Machine-learning estimates, not calculations

According to surrogate r2SCAN+rVV10, TiS₃ (001) [P2₁/m] on an InTaO₄ (010) [P2/c] substrate has a work of separation W_sep of 0.3 J/m2.
According to surrogate r2SCAN+rVV10, AgMg (110)/Hf-terminated SrHfO₃ (010) (remark: this method failed a lab check: a work of adhesion's change between two substrates) has a work of separation W_sep of 1.1 J/m2.
According to surrogate r2SCAN+rVV10, P63/mmc Tm(10-10) on P42/mnm MoO2(101) has a work of separation W_sep of 4.4 J/m2.
According to surrogate r2SCAN+rVV10, Ir (111)/ZrC (001) (remark: this method has passed no lab check, and failed one on pairs that react) has a work of separation W_sep of 3.5 J/m2.
According to surrogate r2SCAN+rVV10, Sr(111) on Al2O3(01−12) (corundum structure) (remark: this method failed a lab check: a work of adhesion's change between two substrates) has a work of separation W_sep of 1 J/m2.
At the surrogate r2SCAN+rVV10 level, FeAl₃Si₂ (001) [Pbcn] on a NdZn (100) [Pm3̄m] substrate shows a work of separation W_sep of 3 J/m2.
At the surrogate r2SCAN+rVV10 level, MoTe₂ (001) [P2₁/m] on a Na (100) [Im3̄m] substrate shows a work of separation W_sep of 0.8 J/m2.
According to surrogate r2SCAN+rVV10, V₂AlC (101̄0) [P6₃/mmc] on a W (110) [Im3̄m] substrate has a work of separation W_sep of 3.1 J/m2.